Surrogate-model predictions

formula; space group; case; theory; remark; result
diamond; -; one Cl atom in place of a host C atom in the first coordination shell of the Fe_i defect; ML-predicted HSE06; shallow levels aren't counted; position of the +2/+1 level above the VBM 1.5 eV
rock-salt MgO; -; B on Mg's site next to Se on O's site; ML-predicted HSE06; shallow levels aren't counted; 0/-1 level, VBM-referenced 5.95 eV
monoclinic ZrO2; -; W on the Zr site next to a Be interstitial; ML-HSE06; shallow levels aren't counted; ε(+2/0) referenced to the valence band edge 4.2 eV
wurtzite GaN; P63mc; nearest-neighbor pair of interstitial Ga and F substituting for N; estimated HSE06; shallow levels aren't counted; transition level above valence band (0/-1) 3.1 eV
4H-SiC; -; Be on C's site next to Ca on Si's site; ML-HSE06; shallow levels aren't counted; (+2/+1) level measured from the valence band maximum 0.19 eV
hafnon, HfSiO4; -; complex of a Cd_Si substitution and N on the O site; ML-predicted HSE06; shallow levels aren't counted; +1/0 level, VBM-referenced 2.01 eV
HfZrO4; Pc; first-neighbour pair formed by a single Sb atom replacing Hf and substitutional La on the Zr site, an ordered alloy; surrogate HSE06; shallow levels aren't counted; ε(+1/0) − E_V 0.61 eV
α-Al2O3; -; nearest-neighbor pair of a P atom occupying an O site and Cl in place of one O atom; ML-estimated HSE06; shallow levels aren't counted; ε(0/-2) referenced to the valence band edge 7.96 eV
wurtzite AlN; -; first-neighbour pair formed by C on the N sublattice and a single N interstitial; ML-HSE06; shallow levels aren't counted; -2/-4 ionization level above the VBM 5.53 eV
β-Si3N4; -; Sn on Si's site next to a vacancy of Si; ML-predicted HSE06; shallow levels aren't counted; 0/-1 level relative to the VBM 1.31 eV
low quartz (SiO2); -; P replacing a Si atom paired with a Cu interstitial; ML-HSE06; shallow levels aren't counted; E(+2/0) − E_VBM 3.85 eV
SiGe, ordered as zinc blende (the real alloy is random); -; Pd on the Ge site beside substitutional O on the Ge sublattice; estimated HSE06; shallow levels aren't counted; +1/0 level, VBM-referenced 0.3 eV
tetragonal rutile SnO2; -; Te replacing an O atom paired with interstitial H; estimated HSE06; shallow levels aren't counted; transition level above valence band (+5/+3) 0.36 eV
ferroelectric orthorhombic HfO2; -; nearest-neighbor pair of a Si atom occupying a Hf site and Lu substituting for Hf; ML-predicted HSE06; shallow levels aren't counted; ε(+2/+1) − E_V 0.42 eV
wurtzite ZnO; -; one Be atom in an interstitial position adjacent to Si substituting for Zn; estimated HSE06; shallow levels aren't counted; ε(+4/+2) referenced to the valence band edge 2.02 eV
zinc-blende CdTe; -; nearest-neighbor pair of a Cr_i interstitial and As on the Cd site; estimated HSE06; shallow levels aren't counted; transition level above valence band (+1/0) 0.99 eV
litharge-type SnO; -; As on Sn's site next to a vacancy of O; ML-HSE06; shallow levels aren't counted; ε(+3/+1) above the valence band maximum 0.01 eV
beta-Ga2O3; -; P_Ga-W_Ga pair; estimated HSE06; shallow levels aren't counted; +2/+1 level relative to the VBM 3.57 eV
zircon (ZrSiO4); -; Be_Si-Na_Zr pair; ML-HSE06; shallow levels aren't counted; ε(-3/-4) above the valence band maximum 2.51 eV
rutile GeO2; -; Na_i interstitial beside substitutional arsenic on the germanium sublattice; ML-HSE06; shallow levels aren't counted; position of the +2/0 level above the VBM 3.06 eV
silicon; -; Ni interstitial beside interstitial N; ML-estimated HSE06; shallow levels aren't counted; position of the 0/-1 level above the VBM 0.76 eV
BN; F-43m; Nb on B's site next to P on B's site; ML-predicted HSE06; shallow levels aren't counted; ε(+4/+3) above the valence band maximum 1.54 eV
zinc-blende GaP; -; O_P substitutional defect in the first coordination shell of a single Na atom replacing Ga; estimated HSE06; shallow levels aren't counted; -1/-2 thermodynamic level (from VBM) 2.2 eV
fluorite CeO2; -; complex of substitutional B on the Ce sublattice and Cl on the O site; ML-estimated HSE06; shallow levels aren't counted; E(+2/0) − E_VBM 1.01 eV